Estimated by a model fitted to DFT

Calculations on cubic Rb3AuO(100) on cubic GaAs(100) with estimated r2SCAN+rVV10 yield a work of separation (WoS) of 1.36 J/m².